Surrogate-model predictions

Vacancy-mediated Br_As (V_As partner) with charge -1 in GaAs (zinc-blende) was studied in estimated r2SCAN, where its rate-limiting migration barrier equals 2.7 eV.